pyrochlore calcium pyrotantalate(211) surface | ML-r2SCAN | valence band maximum below the vacuum level: 4.96 eV
Ac6PtI10 (space group P-1) | ML-r²SCAN+rVV10 | K_0: 19.0 GPa
Zr2N3(001) surface (space group P21/m) | ML-r2SCAN | work function Φ: 5.20 eV
InLaTeO6 (space group P-31c), O_i defect | ML-DD-RSH-CAM (remark: further charges may be stable) | ε(-/0) − E_v: 4.38 eV
β-Ga2O3(100) contacted by TiAl | ML-r2SCAN | areal energy density of the interface: -2.93 J/m^2
TiN(100) on top of InS(101) | ML-r²SCAN+rVV10 (remark: this method failed a lab check) | work of separation (WoS): 0.94 J/m^2
SnCoLa4 (space group C2/m) | ML-r2SCAN | free-carrier plasma frequency: 2.45 eV
Zn11MgTi (space group C2/m) | ML-r2SCAN | formation energy: -0.08 eV per atom